1. LaS2 (Pnma), P_S center, growth conditions most conducive to defect formation: ML-r²SCAN with HSE06 band edges (remark: further charges may be stable) formation energy with the Fermi level at midgap 1.3 eV
2. Fe3Co3Sn6As8 (P-4m2): ML-r²SCAN+rVV10 predicted band gap 0.0 eV
3. Mg3HgSe4 (C2/m), (001) surface, from the bulk band edges: ML-r2SCAN meta-GGA ionisation energy 5.7 eV
4. IrAsO3 (Pnma): ML-HSE06+D3 (remark: without LO-TO splitting) highest phonon wavenumber at q = 0 (without LO–TO splitting) 762 cm⁻¹